According to ML-r2SCAN with HSE06 band edges, the Mo₃Os/InAlAs₂(110) contact (remark: this method failed a lab check) has an electron barrier of 0.44 eV.

According to ML-r2SCAN with HSE06 band edges, the TaIr/3C-SiC(001) contact (remark: this method failed a lab check) has an electron barrier of 0.66 eV.

According to ML-r2SCAN with HSE06 band edges, the Fe₅Si₃/Si(110) contact, with segregated Pd (remark: this method failed a lab check) has an electron barrier of 0.57 eV.

According to ML-r2SCAN with HSE06 band edges, Cr on Si(001) (remark: this method failed a lab check) has an electron barrier of 0.54 eV.

According to ML-r2SCAN with HSE06 band edges, the SrVO₃/AlN(0001) contact (remark: this method failed a lab check) has an electron barrier of 2.90 eV.

According to ML-r2SCAN with HSE06 band edges, Pd2Ga on InAlAs2(001) (remark: this method failed a lab check) has an electron barrier of 0.67 eV.

According to ML-r2SCAN with HSE06 band edges, the RhTe₂/Si(001) contact (remark: this method failed a lab check) has an electron barrier of 0.55 eV.

According to ML-r2SCAN with HSE06 band edges, the Ti₂AlN/Ge(001) contact (remark: this method failed a lab check) has an electron barrier of 0.47 eV.

At the ML-r2SCAN with HSE06 band edges level, the VRh/Ge(001) contact (remark: this method failed a lab check) shows an electron barrier of 0.57 eV.

At the ML-r2SCAN with HSE06 band edges level, Zr3Si2 on CdZnTe2(001) (remark: this method failed a lab check) shows an electron barrier of 0.75 eV.

According to ML-r2SCAN with HSE06 band edges, ReB2 on 6H-SiC(0001) (remark: this method failed a lab check) has an electron barrier of 0.32 eV.

According to ML-r2SCAN with HSE06 band edges, the La₂Sn₅/CdS(10-10) contact (remark: this method failed a lab check) has an electron barrier of -0.13 eV.

At the ML-r2SCAN with HSE06 band edges level, the Hf₂Cu/6H-SiC(000-1) contact (remark: this method failed a lab check) shows an electron barrier of 0.76 eV.

According to ML-r2SCAN with HSE06 band edges, the YGa₆/GaSb(001) contact (remark: this method failed a lab check) has an electron barrier of 0.21 eV.

At the ML-r2SCAN with HSE06 band edges level, the MoRh₃/SiGe(001) contact (remark: this method failed a lab check) shows an electron barrier of 0.76 eV.

According to ML-r2SCAN with HSE06 band edges, the Hf₅Ga₃/Si(111) contact, with segregated Zn (remark: this method failed a lab check) has an electron barrier of 0.40 eV.

According to ML-r2SCAN with HSE06 band edges, the HfGe/CdSe(10-10) contact (remark: this method failed a lab check) has an electron barrier of -0.21 eV.

At the ML-r2SCAN with HSE06 band edges level, V3Sb on GaP(001) (remark: this method failed a lab check) shows an electron barrier of 1.18 eV.

At the ML-r2SCAN with HSE06 band edges level, the Mo₂N/3C-SiC(001) contact (remark: this method failed a lab check) shows an electron barrier of 0.55 eV.

At the ML-r2SCAN with HSE06 band edges level, the YGa/diamond(001) contact (remark: this method failed a lab check) shows an electron barrier of 4.24 eV.

At the ML-r2SCAN with HSE06 band edges level, the TiPt₈/Si(111) contact, with segregated Bi (remark: this method failed a lab check) shows an electron barrier of 0.57 eV.

According to ML-r2SCAN with HSE06 band edges, the HfRh₃/SiGe(001) contact (remark: this method failed a lab check) has an electron barrier of 0.72 eV.

At the ML-r2SCAN with HSE06 band edges level, the VCoSi/F-terminated diamond(110) contact (remark: this method failed a lab check) shows an electron barrier of 1.15 eV.

According to ML-r2SCAN with HSE06 band edges, the Pd₃B/InGaAs₂(001) contact (remark: this method failed a lab check) has an electron barrier of 0.05 eV.